These calculated values have been blurred a little, so none is exact.

Turning to a Mg(OH)2/MoSi2N4 heterobilayer (remark: this method failed a lab check: barrier for holes), the approximate r2SCAN+rVV10 with HSE06 band edges ΔEv (MoSi2N4 relative to Mg(OH)2) amounts to 0.10 eV.
With the approximate r2SCAN meta-GGA functional, the binding energy of the complex for (Mg_Zn–N_O)³⁺ formed from Mg_Zn⁰ + N_O³⁺ (energy released on pairing) for the (Mg_Zn + N_O) complex in wurtzite ZnO (P63mc, No. 186) (remark: the host may rearrange around Mg_Zn–N_O(+3); the host may rearrange around N_O(+3)) works out to about -0.2 eV.
Approximate HSE06 with spin–orbit coupling puts the ΔEv (Si0.96875Sn0.03125 relative to Si0.15625Ge0.84375) for a Si1−xSnx (x = 0.03125)/Si1−xGex (x = 0.84375) heterostructure, strained to Ge (001) at about -0.48 eV.
Evaluating the E_seg (relative to bulk In0.5Al0.5P) for Cd substituting for Al, Ga or In at the In0.5Al0.5P/In0.5Ga0.5P(001) interface (1.55×10¹⁴ cm⁻²) with approximate HSE06 hybrid DFT gives about -0.14 eV.
We consider the (Ge_Si + F_i) complex in 4H-SiC (P63mc, No. 186), for which the approximate HSE06 hybrid DFT binding energy of the complex for (Ge_Si–F_i)⁺ formed from Ge_Si⁰ + F_i⁺ (energy released on pairing) is about 0.1 eV.
Within the approximate r2SCAN+rVV10 with HSE06 band edges approximation, the ΔEv (La2Zr2O7 relative to Bi2Sn2O7) for the pyrochlore-type La2Zr2O7(110)/cubic Bi2Sn2O7(110) interface takes the value -0.4 eV.
The approximate HSE06 with spin–orbit coupling ΔEv (ZnS0.1875Te0.8125 relative to InP) for a ZnS1−xTex (x = 0.8125)/InP heterostructure, strained to InP (110) is about 0.44 eV.
The predicted migration barrier for 3D diffusion for the O–vacancy pair moving on the N sublattice in rocksalt TiN (Fm-3m, No. 225), using approximate r2SCAN meta-GGA, is 3.64 eV.
Result for zinc occupying Ge or Si lattice sites at the interface of Si0.75Ge0.25 on (001)-oriented silicon (0.84×10¹⁴ cm⁻²) (remark: the alloy is an ordered stand-in), approximate r2SCAN meta-GGA level, dopant segregation energy (interface minus Si bulk): about -0.32 eV.
Modelling RhSi on Si(110), with segregated Li (remark: this method failed its lab check) with approximate r2SCAN with HSE06 band edges, one finds that the electron Schottky barrier is 0.24 eV.
Checked the approximate r2SCAN meta-GGA upper limit on E_mig for 3D diffusion for migration of the Al interstitial in β-Ga2O3 (C2/m, No. 12, triply positive) and got about 0.9 eV.
Density functional theory with approximate r2SCAN meta-GGA puts the migration barrier for 3D diffusion for Sn migration by the vacancy mechanism in CaF2 (Fm-3m, fluorite-type, on Ca's site, paired with a vacancy of Ca, charge 0) at 1.47 eV.
Within approximate r2SCAN meta-GGA, the energy for As-site substitution in the GaAs interior with respect to the main interfacial site for oxygen substituted for arsenic at the interface of AlAs grown on GaAs(001) (1.56×10¹⁴ cm⁻²) (remark: a nearly equal site gives another shift) comes to 1.1 eV.
For a system consisting of the (Zr_Al + H_i) complex in 2H-AlN, the approximate HSE06 hybrid DFT binding energy of the complex for neutral defects (energy released on pairing) is about 3.94 eV.
Entry for Au with Te in solid solution (700 K): approximate r2SCAN meta-GGA grain-boundary segregation free energy ΔG_seg = -0.50 eV.
